Please note that all values here are machine-learned estimates of the indicated method's results, not actual calculations or measurements. Some random noise has been added.

The estimated HSE06 value of the pair binding energy (energy of the isolated neutral defects minus that of the neutral pair) for SiGe, ordered as zinc blende (the real alloy is random) containing Ag occupying one Si site and P at a site normally held by Si as nearest neighbours is about 1.15 eV.
Going by estimated r2SCAN, the interface segregation energy (lowest-energy interface site minus semiconductor bulk site) for substitutional Sn sitting between the Ag film and the Ge(001) surface (remark: an idealized interface) should be -0.33 eV.
Note on P substituting for Si at the C49-TiSi2/SiGe(001) interface (remark: an idealized interface): bulk-to-interface segregation energy with estimated r2SCAN is about -1.82 eV.
For the TaSi2/Ge(110) heterointerface hosting a single B atom replacing Ge (remark: an idealized interface), estimated r2SCAN gives the energy of segregation (dopant at the optimal interface site minus dopant in the semiconductor) as -0.2 eV.
For the sequential binding energy (energy with which the preformed neutral cluster holds one further neutral interstitial) of the Zn_i defect trapped by a single Si3V defect in germanium, estimated HSE06 yields about 4.8 eV.
The short answer is that the estimated r2SCAN film-substrate work of separation (including relaxation, with the impurity remaining on the surface where it is more stable) for Al(001) bonded to TaSi2(0001) (C40 structure) with 4.1 O atoms per square nanometre in between (remark: not checked against measurements) is about 1.6 J/m2.
Method: estimated HSE06; property: pair dissociation energy (energy needed to split the neutral pair into isolated neutral defects); structure: a single B interstitial and interstitial Co side by side in WSe2 (P63/mmc); value: 0.7 eV.
The relaxed work of separation (impurity left on the energetically preferred surface) that estimated r2SCAN assigns to the Pt(001)/Li-ended γ-LiAlO2-type LiAlO2(101) junction incorporating 1.3e15 Cl atoms per square centimetre (remark: not checked against measurements) is 0.6 J/m².
This section concerns the interface between Ca(111) and N-ended ε-Fe2N-type Ta2N(11-21) containing an amount of O equivalent to 0.88 ML (remark: this method has passed no lab check, and failed one on pairs that react), whose film-substrate work of separation (including relaxation, with the impurity remaining on the surface where it is more stable) in estimated r2SCAN+rVV10 is 1.4 J/m2.
